Output of a DFT surrogate for materials that may not exist (not first-principles results):

We ran ML-r²SCAN+rVV10 on the (100) surface of Ba3ZnCu2SnTe8 (space group P-1) and found that its specific surface energy is 0.40 J m-2.
When Im-3m V(110) on Pa-3 PdAs2(100) is calculated with ML-r²SCAN+rVV10 (remark: this method failed a lab check), the work of separation per unit area is 3.47 J m-2.
When Hf4CN3 (space group P2/c) is calculated with ML-r²SCAN, the shear modulus μ is 187 GPa.
We ran ML-r²SCAN+U on LaRhWO6 (space group C2/m) (remark: without LO-TO splitting) and found that its ω_max(Γ) is 823 cm-1.
When ZrCrCo4 (space group F-43m) is calculated with ML-r²SCAN, the plasma frequency ω_p is 3.35 eV.
We ran ML-r²SCAN on AlSiNSeF2(001) surface (space group Cc) and found that its VBM depth below vacuum is 6.97 eV.
When TaRu on amorphous Al2O3 is calculated with ML-r²SCAN (remark: a learned potential made the glass), the unrelaxed work of separation is 2.56 J m-2.
When Zr17SnC3N16 (space group Pmma) is calculated with ML-r²SCAN, the predicted band gap E_g is 0.00 eV.
When 1L ZrNCl in contact with Ta2Se is calculated with ML-r²SCAN+rVV10, the unrelaxed work of separation W_sep is 0.31 J m-2.
When a neutral Rh vacancy defect in TaRhPd (space group I4mm) (Rh-rich) is calculated with ML-r²SCAN, the formation enthalpy is 2.40 eV.
We ran ML-r²SCAN on the YSb–Ge(110) interface and found that its interfacial energy per unit area (γ_int) is 0.60 J m-2.
We ran ML-r²SCAN on Zn3Fe8Ni3 (space group C2/m) and found that its shear modulus μ is 56 GPa.
We ran ML-r²SCAN on the (001) surface of MnFe6Al5 (space group Cmmm) and found that its NH3 adsorption energy (r2SCAN) is -0.94 eV.
When amorphous La57Hf39Al4 oxide is calculated with ML-r²SCAN+rVV10 (remark: a learned potential made the glass), the ΔE_f is -3.74 eV atom⁻¹.
We ran ML-r²SCAN on Mn15Co4Ga (space group P4/mmm) and found that its compression modulus is 103 GPa.
When C15H12ClNO2 (space group C2) is calculated with ML-r²SCAN+rVV10, the CBM effective mass is 6.8 m_e.
When Sc2NpO6 (space group P321) is calculated with ML-r²SCAN, the r2SCAN electronic dielectric constant is 5.07.
We ran ML-r²SCAN+U, with HSE06's ε∞ on Mg4Mn2O7 (space group P2) and found that its total (electronic + ionic) dielectric constant is 11.4.
We ran ML-r²SCAN on the (10-10) surface of TiScPb (space group P-62m) and found that its sulfur adsorption energy calculated with the r²SCAN functional is -3.83 eV.
We ran ML-r²SCAN on Ge at infinite dilution in fcc rhodium metal and found that its enthalpy of solution from the pure element is -0.80 eV.
We ran ML-r²SCAN on Gd24YGa7O48 (space group Cm) and found that its r2SCAN electronic dielectric constant is 3.96.
When NaLuZnS3 (space group Cmcm) is calculated with ML-r²SCAN+rVV10, the effective mass of a hole (m*_h) is 0.90 m_e.
When AgTa0.75Nb0.25O3/LaScO3 on SrTiO3(001) is calculated with an ML model of a dielectric-dependent hybrid + spin-orbit coupling (remark: this method failed a lab check), the conduction band offset of LaScO3 with respect to AgTa0.75Nb0.25O3 is 2.69 eV.
When Ag3NiNbO5 (space group P21) is calculated with ML-r²SCAN+U, the shear modulus μ is 29.3 GPa.
When Ni3Sn7 (space group Im-3m) is calculated with ML-LDA, the predicted band gap E_g is 0.00 eV.
When P4/mmm MnIr(110) on F-43m GaP(111)B is calculated with ML-r²SCAN+rVV10 (remark: this method failed a lab check), the work of separation per unit area is 3.16 J m-2.
When a-Lu-La-Y-Hf-O (cation ratio Lu:La:Y:Hf = 44:26:22:8) is calculated with ML-r²SCAN+rVV10 (remark: a learned potential made the glass), the volumetric mass density is 7.49 g/cm^3.
When the LaGe–InGaAs2(001) interface is calculated with ML-r²SCAN with HSE06 band edges (remark: this method failed a lab check), the electron Schottky barrier is -0.39 eV.
When Fm-3m BaF2(111) on I4/mmm Th2N2Te(103) is calculated with ML-r²SCAN+rVV10 (remark: this method failed a lab check), the work of separation per unit area is 0.83 J m-2.
When a H interstitial defect in Sr2GaNbO6 (space group I4/m) (growth conditions most conducive to defect formation) is calculated with ML-r²SCAN with HSE06 band edges (remark: further charges may be stable), the energy of defect formation with the Fermi level at the gap centre is 1.09 eV.
We ran ML-r²SCAN+rVV10 on the Re(0001)/rock salt-structured KCl(001) interface (remark: this method failed a lab check) and found that its interface separation energy is 0.43 J m-2.
When Ir and Mn on each other's sites in Ca2MnIr3Ge4 (space group P-4m2) (charge: 0) is calculated with ML-r²SCAN, the ΔE for site exchange of a nearby atom pair is -0.10 eV.